Machine-learning estimates, not calculations

{"formula": "YPtSb (100) deposited on YF3 (010)", "xc": "ML-predicted r²SCAN+rVV10", "ideal work of separation [J/m^2]": 0.59}
{"formula": "Co2MnSi (111) deposited on RuB2 (100)", "xc": "ML-predicted r²SCAN+rVV10", "ideal work of separation [J/m^2]": 3.99}